IrTa2Si6 (space group C222) was studied in ML-r2SCAN, where its volume per atom equals 14.1 A^3/atom.

Within ML-r2SCAN, Cu2Rh5Mn (space group I4/mmm) is found to have an interband part of Im ε(ω) at a photon energy of 1.25 eV of 60.

Within ML-r2SCAN, against HSE06's band edges, Ni on Si's site in CdZnSi2As4 (space group I-4) is found to have an ionization energy of the deepest defect level, measured from the nearer band edge of 0.64 eV.

Within ML-r2SCAN, ZnPt3 (space group R-3m) is found to have an interband part of Im ε(ω) at a photon energy of 1.25 eV of 30.2.

C2H7BF4N4O (space group P21/c) was studied in ML-r2SCAN+rVV10 shifted to the HSE06 gap, where its Abbe value equals 51.1.

BaHfSe3 (space group P21/c) was studied in ML-r2SCAN shifted to the HSE06 gap, where its direct absorption edge (α = 10 μm⁻¹) equals 2.16 eV.

ZnAuRhHf (space group Pmmm) was studied in ML-r2SCAN, where its L* equals 75.5.

Within ML-HSE06, Bi6Ca4O13 (space group Amm2) is found to have a predicted Eg (with SOC) of 2.56 eV.

Within ML-r2SCAN, Pu6Sb2S3 (space group C2/m) is found to have a bulk modulus −V(∂P/∂V) of 57 GPa.

Cu4Ga4TeSe4S3 (space group Cc) was studied in ML-r2SCAN, where its average ħω_LO equals 32.2 meV.

Within ML-r2SCAN+rVV10 with HSE06 band edges, a PtS2(0001)/TiS3(001) stack is found to have a band offset CBM(PtS2) − CBM(TiS3) of 0.06 eV.

ScPmSiO5 (space group C2/c) was studied in ML-r2SCAN, where its electron mass parallel to the c-axis equals 0.99 m_0.